Estimates, from a fitted model

For each compound: ML-estimated band-gap energy [electronvolts]; ML-estimated volume per atom [Å³]
GaSe₀.₂S₀.₈: 2.48 22
BaLa₂CdO₅: 4.05 16.6
BaBi0.1Sb0.9Te3: 0.51 36
Li₀.₉₇Ag₀.₀₃AlSe₂: 4.04 23
hexagonal CaP₀.₉₄As₀.₀₆ [P6̄2m]: 1.10 24
As₂Se₁.₇S₁.₃: 2.02 25
InSb0.5P0.5: 0.58 29
IrSi₂.₂Ge₀.₈Sb₃: 0.58 22
GdIn₂.₇Nd₀.₃S₆: 1.35 22
Nd₃AlNiSe₇: 1.39 24
K₂.₉₄Rb₀.₀₆PO₄: 6.06 16.5
PRhSeO2: 1.79 17.0
CsPbI₀.₅₃Br₂.₄₇: 2.28 40
KV₄H₁₁O₁₆: 2.98 10.4
rhombohedral Zn₂Ga₂S₅ [R3m]: 3.13 20
Ag₂Ti₄O₉: 2.77 11.9
K₃In₂Bi₉Se₃S₁₅: 1.13 27
Sr₀.₄₅Fe₀.₅₅O: 1.59 13.6
MgGa4NiO8: 4.08 10.2
H₇C₂SN₄F: 4.72 10.2
Er₃Cd₀.₃₅Mg₀.₁₅SiS₇: 2.75 21
Ga₁.₉Cu₀.₁S₂.₈: 2.65 21
Li₂Ga₂GeSe₆: 2.61 24
Li0.9Zn0.1Ge1.85Ga0.15N3: 3.69 11.4
In2H3P3S9: 2.83 21
CrAg₄S₃O₁₄: 2.27 13.3
cubic Rb₁.₂Ag₀.₈SnCl₆ [Fm3̄m]: 3.23 29
Li2Ga2SnS6: 3.13 22
Sr₂HoNbO₆: 3.91 14.0
La5Pb6O4S7: 1.51 24
NaSmGeSe4: 2.15 27
Cd₂InAgS₄: 1.87 25